Estimated by a model fitted to DFT

When Sr at a Hf site next to interstitial K in HfO2 [Pca21] is calculated with surrogate HSE06, the binding energy with the Fermi level at mid-gap is 0.63 eV.
We ran ML-HSE06 on Ge on Si's site next to Pd on Si's site in diamond cubic Si and found that its complex binding energy for total charge 0 is 0.1 eV.
We ran estimated HSE06 on a single Mn interstitial as a nearest neighbour of a vacancy on the N sublattice in hexagonal GaN and found that its binding energy (positive if they attract) (v_N(+1) + Mn_i(+2) → v_N–Mn_i(+3)) is -0.04 eV.
We ran ML-predicted HSE06 on a nearest-neighbor pair of Mg substituting for Si and a B atom occupying a C site in 3C-SiC and found that its energy released by the reaction B_C(0) + Mg_Si(+1) → B_C–Mg_Si(+1) is 1.68 eV.
When the Be_Al-N_O complex in α-Al2O3 [R-3c] is calculated with ML-predicted HSE06, the binding energy, neutral complex from neutral partners is 1.26 eV.